Crystal, Theory, Remark, Estimated optical gap E_opt from Tauc extrapolation [eV]
amorphous Si69Cu28Ca3 oxide, ML-r2SCAN with HSE06's shift, a learned potential made the glass; this method failed a lab check, 4.6
amorphous tantalum boron hafnium oxide (Ta0.43B0.36Hf0.21O2.035), ML-r2SCAN with HSE06's shift, a learned potential made the glass; this method failed a lab check, 5.0
"a-As-Te-Sb-Ge (26 at.% Te, 22 at.% Sb and 5 at.% Ge, balance As)", ML-r2SCAN with HSE06's shift, a learned potential made the glass; this method failed a lab check, 0.5
amorphous silicon germanium titanium niobium oxide (Si0.41Ge0.25Ti0.23Nb0.11O2.055), ML-r2SCAN with HSE06's shift, a learned potential made the glass; this method failed a lab check, 4.7
amorphous Zr27Sc26Ti24La23 oxide, ML-r2SCAN with HSE06's shift, a learned potential made the glass; this method failed a lab check, 4.6
amorphous Ge64B36 oxide, ML-r2SCAN with HSE06's shift, a learned potential made the glass; this method failed a lab check, 5.5
amorphous Ge37Te36Se27, ML-r2SCAN with HSE06's shift, a learned potential made the glass; this method failed a lab check, 0.7
"a-ZrLaON (27.1 at.% Zr, 10 at.% La, 50.3 at.% O and 12.6 at.% N)", ML-r2SCAN with HSE06's shift, a learned potential made the glass; this method failed a lab check, 3.6
"a-Te-B-S (20 at.% B and 13 at.% S, balance Te)", ML-r2SCAN with HSE06's shift, a learned potential made the glass; this method failed a lab check, 0.8
amorphous titanium barium oxide (Ti0.53Ba0.47O1.53), ML-r2SCAN with HSE06's shift, a learned potential made the glass; this method failed a lab check, 4.7
"a-S-Se-Ge (24 at.% Se and 21 at.% Ge, balance S)", ML-r2SCAN with HSE06's shift, a learned potential made the glass; this method failed a lab check, 2.2
amorphous Ti76Hf24 oxide, ML-r2SCAN with HSE06's shift, a learned potential made the glass; this method failed a lab check, 4.1